Machine-learning estimates, not calculations

| Crystal | Space group | System | Method | Result |
|---|---|---|---|---|
| rutile TiO2 | - | complex of a single C interstitial and the Cl interstitial at nearest-neighbour separation | estimated HSE06 | pair binding energy at total charge -2 0.35 eV |
| monoclinic ZrO2 | - | Ga substituting for Zr adjacent to the Co interstitial | estimated HSE06 | neutral complex dissociation energy 3.99 eV |
| wurtzite GaN | - | Se_N-F_i pair | surrogate HSE06 | binding energy of the pair in charge state +2 -0.33 eV |
| InGaZnO4 | P2/m | complex of a Fe_In substitution and interstitial O, an ordered alloy | estimated HSE06 | neutral-state association energy 0.32 eV |
| zinc-blende GaAs | F-43m | Cl-on-As substitution directly beside the As_Ga substitutional defect | surrogate HSE06 | energy released by the reaction As_Ga(0) + Cl_As(+1) → As_Ga–Cl_As(+1) 1.37 eV |
| monoclinic HfO2 | P21/c | single Ta atom replacing Hf next to interstitial C | estimated HSE06 | pair binding energy at total charge -2 0.82 eV |
| 3C-SiC | - | Ge on Si's site next to a vacancy of Si | ML-HSE06 | binding energy (positive if they attract) (Ge_Si(0) + v_Si(-1) → Ge_Si–v_Si(-1)) -0.06 eV |
| bixbyite In2O3 | - | Hf on In's site next to a vacancy of In | ML-HSE06 | binding energy when E_F lies at mid-gap 0.49 eV |
| cubic diamond (C) | - | P replacing a C atom paired with Pd substituting for C | ML-predicted HSE06 | pair binding energy at total charge +2 -1.4 eV |
| rock-salt MgO | - | Li atom occupying a Mg site paired with interstitial C | ML-estimated HSE06 | binding energy of the -2 complex -0.07 eV |
| zinc-blende CdTe | - | C_Te-Na_Cd complex | ML-estimated HSE06 | binding energy (positive if they attract) (C_Te(+2) + Na_Cd(-1) → C_Te–Na_Cd(+1)) 1.2 eV |
| α-quartz SiO2 | P3221 | Li substituting for Si beside Ga on the Si site | ML-HSE06 | binding energy (positive if they attract) (Ga_Si(-1) + Li_Si(-3) → Ga_Si–Li_Si(-4)) -2.31 eV |